yttrium gold antimonide YAuSb (P63mc, No. 186); ML-DFT (r2SCAN); width of the energy range where the principal components of Re ε differ in sign 0.000 eV
intermetallic Sr3La3MgZn5 (Pmma, No. 51); ML-DFT (r2SCAN); width of the energy range where the principal components of Re ε differ in sign 0.000 eV
Li8Pu3Cr3GaSe12 (R3m); ML-DFT (r2SCAN); width of the energy range where the principal components of Re ε differ in sign 0.000 eV
intermetallic Ag3Cd2In (P-3m1, No. 164); ML-DFT (r2SCAN); width of the energy range where the principal components of Re ε differ in sign 0.000 eV
intermetallic La3Y3Cr2Mo4 (P3m1, No. 156); ML-DFT (r2SCAN); width of the energy range where the principal components of Re ε differ in sign 0.000 eV
CaRu2Si2 (I4/mmm); ML-DFT (r2SCAN); width of the energy range where the principal components of Re ε differ in sign 0.000 eV
scandium zinc telluride Sc2ZnTe (R-3m, No. 166); ML-r²SCAN+rVV10; width of the energy range where the principal components of Re ε differ in sign 0.000 eV
ZrPt5Au6 (Cmmm); ML-DFT (r2SCAN); width of the energy range where the principal components of Re ε differ in sign 0.000 eV
intermetallic La12In21Bi7Au16 (C2, No. 5); ML-DFT (r2SCAN); width of the energy range where the principal components of Re ε differ in sign 0.000 eV
intermetallic Cr2Rh3Ir3 (Pm, No. 6); ML-DFT (r2SCAN); width of the energy range where the principal components of Re ε differ in sign 0.000 eV
intermetallic HfTi2Rh3 (P4/mmm, No. 123); ML-DFT (r2SCAN); width of the energy range where the principal components of Re ε differ in sign 0.000 eV
intermetallic CuMg13 (C2/m, No. 12); ML-DFT (r2SCAN); width of the energy range where the principal components of Re ε differ in sign 0.000 eV
Sc3Cu24Re4P2Se12 (I4/m); ML-DFT (r2SCAN); width of the energy range where the principal components of Re ε differ in sign 0.001 eV
intermetallic Dy5Bi3 (Pnma, No. 62); ML-r²SCAN+rVV10; width of the energy range where the principal components of Re ε differ in sign 0.000 eV
niobium aluminum arsenide Nb4AlAs (P4/mcc, No. 124); ML-DFT (r2SCAN); width of the energy range where the principal components of Re ε differ in sign 0.000 eV
intermetallic Ag4PdSn (Amm2, No. 38); ML-DFT (r2SCAN); width of the energy range where the principal components of Re ε differ in sign 0.000 eV
Mn2Cu2Ni2InMg (P-4m2, No. 115); ML-DFT (r2SCAN); width of the energy range where the principal components of Re ε differ in sign 0.000 eV
Ca2Zr4Al6GaRh3 (P3m1); ML-DFT (r2SCAN); width of the energy range where the principal components of Re ε differ in sign 0.000 eV
intermetallic YAl2 (Imma, No. 74); ML-DFT (r2SCAN); width of the energy range where the principal components of Re ε differ in sign 0.000 eV
intermetallic Y2Mg3 (R-3m, No. 166); ML-DFT (r2SCAN); width of the energy range where the principal components of Re ε differ in sign 0.000 eV
intermetallic Bi3ZrCu8 (P3m1, No. 156); ML-DFT (r2SCAN); width of the energy range where the principal components of Re ε differ in sign 0.000 eV
intermetallic Mg4Ni3 (P2/c, No. 13); ML-DFT (r2SCAN); width of the energy range where the principal components of Re ε differ in sign 0.000 eV
Ti6Co3B4Au5 (Aea2, No. 41); ML-DFT (r2SCAN); width of the energy range where the principal components of Re ε differ in sign 0.000 eV
BaPd2AsP (Cmcm, No. 63); ML-DFT (r2SCAN); width of the energy range where the principal components of Re ε differ in sign 0.000 eV
Hf4Co2In5 (P2/m); ML-DFT (r2SCAN); width of the energy range where the principal components of Re ε differ in sign 0.000 eV
CoSi2P4 (C2); ML-DFT (r2SCAN); width of the energy range where the principal components of Re ε differ in sign 0.000 eV
intermetallic Sc14HfNb (Amm2, No. 38); ML-DFT (r2SCAN); width of the energy range where the principal components of Re ε differ in sign 0.000 eV
intermetallic Y2TcAu (P4/mmm, No. 123); ML-DFT (r2SCAN); width of the energy range where the principal components of Re ε differ in sign 0.000 eV
IrO(NO3)2 (C2/c, No. 15); ML-r²SCAN+rVV10; width of the energy range where the principal components of Re ε differ in sign 0.422 eV
NiSrSn (Pnma); ML-DFT (r2SCAN); width of the energy range where the principal components of Re ε differ in sign 0.000 eV
intermetallic Sc2NiRhIn4 (Pmmm, No. 47); ML-DFT (r2SCAN); width of the energy range where the principal components of Re ε differ in sign 0.000 eV
intermetallic YMg9Bi2 (P4/mmm, No. 123); ML-DFT (r2SCAN); width of the energy range where the principal components of Re ε differ in sign 0.000 eV